Estimated by a model fitted to DFT

h-BN (P63/mmc), single Mg atom replacing B and a vacancy left by a missing B atom on neighbouring sites
functional: estimated HSE06
binding energy with pair and constituents neutral: 3.91 eV

wurtzite BeO (P63mc), Br_O-Sr_Be pair
functional: ML-predicted HSE06
binding energy with pair and constituents neutral: 1.12 eV

corundum (Al2O3), Li_Al-K_i pair
functional: estimated HSE06
binding energy (positive if they attract) (Li_Al(+1) + K_i(+1) → Li_Al–K_i(+2)): 0.53 eV

alpha-quartz SiO2 (P3221), Be_Si-Zr_Si pair
functional: surrogate HSE06
energy released by the reaction Be_Si(0) + Zr_Si(0) → Be_Si–Zr_Si(0): 1.2 eV

HfZrO4 (Pc), gallium substituting for zirconium paired with phosphorus at an oxygen site, an ordered alloy
functional: ML-HSE06
binding energy with pair and constituents neutral: 3.29 eV

monoclinic ZrO2, Sb in place of one Zr atom next to a Cu interstitial
functional: ML-HSE06
neutral-state association energy: 2 eV

wurtzite ZnO (P63mc), complex of a single K interstitial and a single Cu interstitial at nearest-neighbour separation
functional: ML-estimated HSE06
complex binding energy for total charge +2: -0.28 eV

zinc-blende SiGe, Al_Si-Cu_i pair, an ordered alloy
functional: ML-HSE06
fixed-charge binding energy for Al_Si(-1) + Cu_i(+1) → Al_Si–Cu_i(0): 0.51 eV

fluorite CeO2, Sn_Ce-Y_Ce pair
functional: ML-estimated HSE06
stabilization energy of the pair in Sn_Ce(-1) + Y_Ce(-1) → Sn_Ce–Y_Ce(-2): 0.06 eV

wurtzite AlN, nearest-neighbour configuration of Sc substituting for Al and a single Na interstitial
functional: surrogate HSE06
complex binding energy with E_F at the valence band's top: 0.17 eV

4H-SiC (P63mc), Ag_C-Sr_Si complex
functional: ML-estimated HSE06
binding energy (attraction positive) for Ag_C(+1) + Sr_Si(0) → Ag_C–Sr_Si(+1): 2.94 eV

silicon, interstitial Cu next to interstitial Na
functional: ML-predicted HSE06
neutral complex dissociation energy: 0.37 eV